Surrogate-model predictions

| compound | functional | remark | work of separation [J/m²] |
|---|---|---|---|
| P63/mmc Re(0001) on Imm2 SrSi6N8(100) | ML-estimated r²SCAN+rVV10 | this method failed a lab check: work of separation | 2.73 |
| SrAg₅(112̄1)/HfSi(210) junction | ML-estimated r²SCAN+rVV10 | - | 1.92 |
| Pm-3m Pd3Sn(100) on Fddd Sc2Te3(001) | ML-estimated r²SCAN+rVV10 | this method failed a lab check: work of separation | 1.73 |
| Pt₂Si₃(0001)/Ba₃SnO(111) junction | ML-estimated r²SCAN+rVV10 | - | 2.3 |
| CuInO₂(011̄2)/ZnRh₂O₄(110) junction | ML-estimated r²SCAN+rVV10 | - | 1.67 |
| Ba₂SnO₄(001)/Mg₂NF(001) junction | ML-estimated r²SCAN+rVV10 | - | 1.53 |
| Th(100)/Nb₂O₅(001) junction | ML-estimated r²SCAN+rVV10 | this method failed a lab check: work of separation | 2.58 |
| ilmenite-type CaSnO₃(011̄2)/hexagonal MoTe₂(0001) junction | ML-estimated r²SCAN+rVV10 | - | 0.39 |
| SiO₂(100) (I4̄2d)/WO₃(001) junction | ML-estimated r²SCAN+rVV10 | - | 1.47 |
| TiB(001)/ZnIn₂Te₄(100) junction | ML-estimated r²SCAN+rVV10 | this method failed a lab check: work of separation | 1.76 |
| Ga(111)/Ti(101̄0) junction | ML-estimated r²SCAN+rVV10 | - | 3.51 |
| Mo₂GaC(0001)/hexagonal BN(0001) junction | ML-estimated r²SCAN+rVV10 | this method failed a lab check: work of separation | 0.9 |
| HfB₂(101̄1)/PaAs₂(001) junction | ML-estimated r²SCAN+rVV10 | - | 2.24 |
| Pmmn Cu3Sn(100) on Pm-3m ZrRu(110) | ML-estimated r²SCAN+rVV10 | - | 3.25 |
| C2/m Ni3Sn4(100) on Pm-3m K3OI(100) | ML-estimated r²SCAN+rVV10 | this method failed a lab check: work of separation | 1.69 |
| YH₂(111)/HoTl(110) junction | ML-estimated r²SCAN+rVV10 | - | 1.51 |
| film of Pt(111) on B-terminated Mo₂B(001) (CuAl2 structure) | ML-estimated r²SCAN+rVV10 | this method has passed no lab check, and failed one on pairs that react | 4.65 |
| ThSe(100)/WTe₂(001) junction | ML-estimated r²SCAN+rVV10 | - | 0.83 |
| SrTl(100)/LaPt₂(110) junction | ML-estimated r²SCAN+rVV10 | - | 2.22 |
| TiAl₃(112)/YB₂(101̄1) junction | ML-estimated r²SCAN+rVV10 | - | 2.56 |
| Ni₃Sn₄(201̄)/In(101) junction | ML-estimated r²SCAN+rVV10 | - | 1.74 |
| TiO(001)/ScAlN₂(100) [wurtzite (11-20)] junction | ML-estimated r²SCAN+rVV10 | this method failed a lab check: work of separation | 2.5 |
| A15 W(100)/ZrGe(010) junction | ML-estimated r²SCAN+rVV10 | - | 4.3 |
| Os(0001)/ZrRh₃(110) junction | ML-estimated r²SCAN+rVV10 | - | 4.7 |
| LuRh₂(100)/monoclinic BiVO₄(010) junction | ML-estimated r²SCAN+rVV10 | this method failed a lab check: work of separation | 2.23 |
| PtSi(011)/TiSb₂(101) junction | ML-estimated r²SCAN+rVV10 | - | 1.65 |
| BaF₂(110)/CdF₂(110) junction | ML-estimated r²SCAN+rVV10 | - | 0.73 |
| Pm-3m ScPd3(110) on Pa-3 CuS2(110) | ML-estimated r²SCAN+rVV10 | - | 3.21 |
| Fm-3m PbTe(110) on Fm-3m Mg2Sn(110) | ML-estimated r²SCAN+rVV10 | - | 1 |
| AlInAs₂(001) [zincblende (100)]/Sr₃Sn₂O₇(100) junction | ML-estimated r²SCAN+rVV10 | - | 1.01 |
| NbSi₂(0001)/TlErS₂(0001) junction | ML-estimated r²SCAN+rVV10 | this method failed a lab check: work of separation | 0.56 |
| Fm-3m Cu(100) on F-43m GaP(111)A | ML-estimated r²SCAN+rVV10 | this method failed a lab check: work of separation | 1.94 |